Surrogate-model predictions

We ran ML-estimated r2SCAN+rVV10 on monoclinic CoGe(100) covered by AlB2-type YbSi2(10-11) and found that its work of separation is 2.47 J m⁻².